These calculated values have been blurred a little, so none is exact.

The approximate HSE06 number for the relative energy (As site in bulk-like GaAs vs. main interface site) of As- or P-site Te at the In0.5Ga0.5P-on-GaAs(001) interface (at a coverage of 1.56 × 10¹⁴ atoms cm⁻²) is 0.02 eV.
Question: For S in place of Ge or Si at the interface of Si0.75Ge0.25 on Si(001) (1.69×10¹⁴ per cm²) (remark: the alloy is an ordered stand-in), what is the relative energy (Si site in bulk-like Si0.75Ge0.25 vs. main interface site) in approximate r2SCAN? Answer: 0.09 eV.
For Al substituting for Ge or Si at the interface of Ge grown on Si0.25Ge0.75(001) (at a coverage of 1.59 × 10¹⁴ atoms cm⁻²) (remark: the alloy is an ordered stand-in), the relative energy (Si site in bulk-like Si0.25Ge0.75 vs. main interface site) at the approximate r2SCAN level of theory is 0.19 eV.
The value we adopt for the approximate HSE06 relative energy when substituting for Ga in the first Al0.5Ga0.5As atomic layer (main interface site = 0) of Al- or Ga-site In at the Al0.5Ga0.5As-on-GaAs(001) interface (at a coverage of 1.56 × 10¹⁴ atoms cm⁻²) is -0.03 eV.
Within approximate HSE06, the E_rel (Ga site, In0.25Ga0.75As atomic layer 2, main interface site = 0) for Ga- or In-site Al at the In0.25Ga0.75As-on-GaAs(001) interface (at a coverage of 1.56 × 10¹⁴ atoms cm⁻²) comes to about 0.00 eV.
In the case of Sn in place of Ga or In at the interface of In0.25Ga0.75As on GaAs(001) (1.56×10¹⁴ per cm²), the relative energy (Ga site in bulk-like In0.25Ga0.75As vs. main interface site) from approximate HSE06 is about -0.06 eV.
For Al- or Ga-site Zn at the Al0.5Ga0.5As-on-GaAs(001) interface (at a coverage of 1.56 × 10¹⁴ atoms cm⁻²), we find the approximate r2SCAN relative energy (Ga site in bulk-like Al0.5Ga0.5As vs. main interface site) to be about 0.08 eV.
[approximate r2SCAN] The E(Si site, 6th atomic layer of Si) − E(main interface site) for substitutional Al on Ge or Si sites at the Si0.75Ge0.25/Si(001) interface (at a coverage of 1.69 × 10¹⁴ atoms cm⁻²) (remark: the alloy is an ordered stand-in) is 0.20 eV.
System: the Al0.25Ga0.75As/GaAs(001) heterojunction with an interfacial Bi_As defect (at a coverage of 1.56 × 10¹⁴ atoms cm⁻²); functional: approximate r2SCAN; relative energy when substituting for As in the first Al0.25Ga0.75As atomic layer (main interface site = 0): about 0.07 eV.
The table lists the approximate r2SCAN ΔE vs. main interface site (replacing Ga, GaN atomic layer 5) for Mn in place of Al or Ga at the interface of Al0.25Ga0.75N on GaN(0001) (2.85×10¹⁴ per cm²) as 0.00 eV.
